Surrogate-model predictions

{"compound": "rutile TiO2", "system": "complex of S substituting for O and Na substituting for Ti", "method": "surrogate hybrid DFT (HSE06)", "complex binding energy (isolated defects minus complex) for Fermi level at the host's own trapped hole's level [eV]": 1.3}
{"compound": "ZrHfO4", "space_group": "Pc", "system": "complex of a Be interstitial and W substituting for Hf, alloy in an ordered configuration", "method": "ML-estimated hybrid DFT (HSE06)", "complex binding energy (isolated defects minus complex) for W(Hf)[+1] + Be(i)[+2] ⇌ (W(Hf)-Be(i))[+3] [eV]": 0.04}
{"compound": "GaN", "system": "complex of Te substituting for N and In substituting for Ga", "method": "ML-predicted hybrid DFT (HSE06)", "remark": "shallow levels aren't counted", "E(+2/+1) - E_VBM [eV]": 0.25}
{"compound": "sinoite (Si2N2O)", "system": "complex of antisite O on the N sublattice and F substituting for O", "method": "ML-hybrid DFT (HSE06)", "complex binding energy (isolated defects minus complex) for F(O)[-1] + O(N)[-1] ⇌ (F(O)-O(N))[-2] [eV]": 0.28}
{"compound": "beta-Ga2O3", "space_group": "C2/m", "system": "complex of the O self-interstitial and a C interstitial", "method": "ML-estimated hybrid DFT (HSE06)", "complex binding energy (isolated defects minus complex) for C(i)[+2] + O(i)[0] ⇌ (C(i)-O(i))[+2] [eV]": 0.84}
{"compound": "zinc-blende BN", "system": "diffusion of the Ba(B)-V(B) complex, q=-4", "method": "estimated DFT (r2SCAN)", "migration barrier [eV]": 3.9}
{"compound": "α-quartz GeO2", "system": "interstitial Pd diffusion, q=+1", "method": "surrogate hybrid DFT (HSE06)", "migration barrier [eV]": 0.48}
{"compound": "Si", "system": "interstitial Ru diffusion, q=+1", "method": "ML-predicted DFT (r2SCAN)", "migration barrier [eV]": 0.91}
{"compound": "zinc-blende GaAs", "space_group": "F-43m", "system": "Cd on Ga's site next to interstitial H", "method": "surrogate hybrid DFT (HSE06)", "complex binding energy (isolated defects minus complex) for neutral pair from neutral constituents [eV]": 2.06}
{"compound": "β-Si3N4", "system": "complex of Sn substituting for Si and Sn substituting for Si", "method": "surrogate hybrid DFT (HSE06)", "remark": "shallow levels aren't counted", "E(-2/-4) - E_VBM [eV]": 4.98}
{"compound": "theta-Al2O3", "system": "complex of an Al vacancy and W substituting for Al", "method": "ML-hybrid DFT (HSE06)", "remark": "shallow levels aren't counted", "E(-1/-2) - E_VBM [eV]": 4.26}
{"compound": "monoclinic HfO2", "space_group": "P21/c", "system": "interstitial Co next to interstitial N", "method": "ML-predicted hybrid DFT (HSE06)", "remark": "shallow levels aren't counted", "E(0/-1) - E_VBM [eV]": 3.5}